Learned estimates of DFT results for real and hypothetical materials (not simulated directly).

With ML-r²SCAN, we obtain for Sr$_{7}$ZrAs$_{8}$ (Pnnn, No. 48) (temperature: 300) a lattice contribution to the thermal conductivity at room temperature (directional average, single isotope per element, r2SCAN + BTE) of 1.82 W/m·K.

Calculations on WSeS (tungsten sulfoselenide) (P$\bar{3}$m1, No. 164) with ML-r2SCAN+rVV10 yield a lattice contribution to the thermal conductivity at room temperature (directional average, single isotope per element, r2SCAN + BTE) of 75 W/m·K.

Calculations on LaAsSe$_{3}$ (Pnma, No. 62) with ML-r²SCAN yield a lattice contribution to the thermal conductivity at room temperature (directional average, single isotope per element, r2SCAN + BTE) of 1.23 W/m·K.

Calculations on RbUTiCr12O22 (P-1) (at 300 K) with ML-r2SCAN+U yield a κ$_{lat}$ without phonon-isotope scattering of 8.7 W/m·K.

With ML-r2SCAN+rVV10, we obtain for CdZnGa4S8 (P-4) (at 300 K) a κ$_{lat}$ without phonon-isotope scattering of 8.2 W/m·K.

With ML-r²SCAN, we obtain for GdAgTi$_{2}$O$_{6}$ (Pmc2$_{1}$, No. 26) (for T = 300 K) a κ$_{lat}$ without phonon-isotope scattering of 2.40 W/m·K.

Calculations on SrAs (P-62m) (at 300 K) with ML-r2SCAN+rVV10 yield a κ$_{lat}$ without phonon-isotope scattering of 4.3 W/m·K.

Calculations on FrCs$_{2}$K$_{2}$NaI$_{6}$ (P$\bar{1}$, No. 2) (for T = 300 K) with ML-r2SCAN+rVV10 yield a κ$_{lat}$ without phonon-isotope scattering of 0.303 W/m·K.

Calculations on Bi4O4Te3 (Amm2) (at 300 K) with ML-r²SCAN yield a κ$_{lat}$ without phonon-isotope scattering of 1.20 W/m·K.

Calculations on Cs$_{2}$RbTlCu$_{4}$Ge$_{4}$Se$_{12}$ (P4cc, No. 103) (temperature: 300) with ML-r²SCAN yield a lattice contribution to the thermal conductivity at room temperature (directional average, single isotope per element, r2SCAN + BTE) of 0.284 W/m·K.

Calculations on MgHg$_{4}$S$_{5}$ (Imm2, No. 44) with ML-r2SCAN+rVV10 yield a lattice contribution to the thermal conductivity at room temperature (directional average, single isotope per element, r2SCAN + BTE) of 0.52 W/m·K.

Calculations on LuO(OH) (lutetium oxyhydroxide) (P2$_{1}$/m, No. 11) (temperature: 300) with ML-r²SCAN yield a lattice contribution to the thermal conductivity at room temperature (directional average, single isotope per element, r2SCAN + BTE) of 8.6 W/m·K.

Calculations on K$_{2}$Dy$_{6}$CoSe$_{2}$O$_{10}$ (P2$_{1}$/m, No. 11) (for T = 300 K) with ML-r²SCAN yield a κ$_{lat}$ without phonon-isotope scattering of 2.79 W/m·K.

Calculations on MnInGaS$_{4}$ (I$\bar{4}$, No. 82) (for T = 300 K) with ML-r2SCAN+rVV10 yield a κ$_{lat}$ without phonon-isotope scattering of 8.2 W/m·K.

Calculations on Sb2S3 (R-3c) with ML-r²SCAN yield a lattice contribution to the thermal conductivity at room temperature (directional average, single isotope per element, r2SCAN + BTE) of 1.30 W/m·K.

Calculations on Al2In3Ga3As8 (F-43m) (at 300 K) with ML-r2SCAN+rVV10 yield a κ$_{lat}$ without phonon-isotope scattering of 18.2 W/m·K.